Learned estimates of DFT results for materials that may not exist (not calculations):

When a neutral Zn vacancy in MgZrZn2 (space group I4/mmm) (Zn-rich) is calculated with ML-r²SCAN, the defect formation energy is 1.3 eV.
We ran ML-r²SCAN on Sr3Ca6MoW2N12 (space group Pnma) and found that its shear modulus is 42 GPa.
We ran ML-r2SCAN+rVV10 with HSE06 band edges on a film of Cd (0001) on MgSiN2 (010) and found that its electron barrier is 2.8 eV.
When Y6GaTe5 (space group #13) is calculated with ML-r²SCAN, the bulk modulus is 60 GPa.
We ran ML-r2SCAN+rVV10 and HSE06 on RbPdSe2 (space group #70) and found that its electronic permittivity is 7.8.
When the (001) surface plane of ordered Mg0.5Cd0.5S (space group #122) is calculated with ML-r2SCAN+rVV10, the surface energy is 0.9 J/m2.
We ran ML-r2SCAN+rVV10 on beta-nickel hydroxide and found that its mean electron mass is 0.5 m_e.
When CsBr4F (space group #12) is calculated with ML-r2SCAN+rVV10, the mean electron mass is 0.7 m_e.
When non-crystalline Ge29As7Se64 (at.%) is calculated with ML-r2SCAN+rVV10 (remark: a learned potential made the glass), the formation energy is -0.2 eV/atom.
When TiIr3 on AlN(000-1) is calculated with ML-r2SCAN with HSE06 band edges (remark: this method failed a lab check), the electron barrier is 2.7 eV.
When a film of NbCr2 on SiGe (110) is calculated with ML-r2SCAN with HSE06 band edges (remark: this method failed a lab check), the electron barrier is 0.6 eV.
We ran ML-r2SCAN with HSE06's shift on non-crystalline In68Ge7S25 (at.%) (remark: a learned potential made the glass; this method failed a lab check) and found that its predicted Tauc gap is 0.4 eV.
We ran ML-r2SCAN+rVV10 on ordered NiTe0.5S0.5 (space group #74) and found that its predicted band gap is 0.0 eV.
We ran ML-r2SCAN+rVV10 on RbPrSe4 (space group I4/mcm) (remark: without LO-TO splitting) and found that its top optical phonon is 258 cm-1.
When P-6m2 WC(11-20) on P-3m1 CaMg2As2(0001) is calculated with ML-r2SCAN+rVV10 with HSE06 band edges (remark: this method failed a lab check), the electron barrier is 0.7 eV.
We ran ML-r2SCAN with HSE06 band edges on Si incorporated on the S sublattice (Si_{S}) in ordered ZnSe0.8S0.2 (space group #160) (in the growth that favours it most) (remark: further charges may be stable) and found that its formation energy with Fermi level in mid gap is 2.6 eV.